Estimated by a model fitted to DFT

molybdenite (molybdenum disulfide) in P6₃/mmc, defect pair of O at an interstitial site and substitutional Mn on the Mo site by surrogate HSE → pairing energy ((Mn_{Mo}–Oᵢ)• formed from Mn_{Mo}• + Oᵢ×, > 0 is attractive) 0.22 eV
2H-tungsten diselenide, defect pair of substitutional Li on the W site and substitutional Cl on the Se site by ML-HSE → pairing energy (neutral pair from neutral constituents, > 0 is attractive) 2.59 eV